The following values are all machine-learning estimates of the named functional's results, rather than calculations or measurements. Some random noise has been added.

[estimated HSE06] The total binding energy for the vacancy-dopant cluster InN3V in Si (remark: all defects neutral) is about 8.45 eV.
Checked the estimated HSE06 E_bind (energy released on pairing) for neutral pair from neutral constituents for a manganese substitutional neighboring zirconium in an interstitial position in germanium and got 2.45 eV.
For a silicon–lithium defect pair (Si_Ge–Liᵢ) in diamond-cubic Ge (Fd3̄m, #227), estimated HSE06 gives the binding energy (positive if they attract) (between neutral defects) as 0.3 eV.
Estimated HSE06 | In on Si's site next to interstitial Zn in zinc-blende SiGe (F-43m, an ordered alloy) | complex binding energy (neutral defects, positive = bound) | about 1.7 eV
[estimated HSE06] The binding energy for neutral pair from neutral constituents (positive means attraction) for a gallium–cadmium defect pair (Ga_Ge–Cd_Si) in zinc blende Si₀.₅Ge₀.₅ (ordered mixed crystal) is -0.16 eV.
Our estimated HSE06 estimate of the complex binding energy for neutral pair from neutral constituents (isolated defects minus complex) for the phosphorus-nickel pair (P_Si–Ni_Si) in diamond cubic silicon (Fd-3m, #227) is about 2.0 eV.
The value we adopt for the estimated HSE06 binding energy of the complex for neutral pair from neutral constituents (energy cost of separating the pair) of Ga on a lattice site next to Br on a lattice site in α-Ge is about 1.5 eV.
Question: For a complex of a Cu substitutional on Si and a Zr substitutional on Ge in zinc-blende Si0.5Ge0.5 (ordered alloy phase), what is the binding energy (neutral pair from neutral constituents, positive if bound) in estimated HSE06? Answer: about 1.5 eV.
According to estimated HSE06, the total binding energy for a monovacancy with one N and two B substituted in its first shell in Si-I (remark: all defects neutral) equals about 3.4 eV.
Within the estimated HSE06 approximation, the binding energy (positive if they attract) (between neutral defects) for the Cl_i-Ag_Si complex in diamond cubic Si (Fd-3m) takes the value about 1.5 eV.
Q: What is the estimated HSE06 Eb (neutral pair from neutral constituents, positive if bound) for Pd on Ge's site next to vanadium on Ge's site in diamond-cubic Ge (Fd-3m)? A: about 1.2 eV.
As for a pair made of a substitutional antimony dopant and interstitial scandium (Sb_Si–Sc_i) in Si-I, the binding energy (energy cost of separating the pair) for neutral pair from neutral constituents with estimated HSE06 comes out at 0.1 eV.
Property: pair binding energy (energy released on pairing) for neutral defects; system: a Mn–Co defect pair (Mn_Si–Co_Si) in Si; estimated HSE06 value: 1.06 eV.
Note on the W<sub>i</sub>–N<sub>Si</sub> pair in diamond cubic Si (Fd-3m, #227): pairing energy for neutral pair from neutral constituents (> 0 is attractive) with estimated HSE06 is 2.63 eV.
Estimated association energy for neutral pair from neutral constituents (positive = bound) for the N–Ba complex (N$_{\mathrm{i}}$–Ba$_{\mathrm{Ge}}$) in zinc-blende SiGe (an ordered alloy) (estimated HSE06): 2.5 eV.
Estimated HSE06 predicts the interstitial-to-cluster binding energy for an extra iron atom between lattice sites added to a dopant-vacancy complex of composition S4V in diamond cubic silicon (Fd-3m, #227) (remark: all defects neutral) to be 1.7 eV.
Based on estimated HSE06, the pairing energy (neutral pair from neutral constituents, energy cost of separating the pair) for a complex of an aluminum-for-germanium substitution and a selenium-for-germanium substitution (Al_Ge–Se_Ge) in zincblende Si0.5Ge0.5 (atomically ordered alloy) is estimated at 0.7 eV.
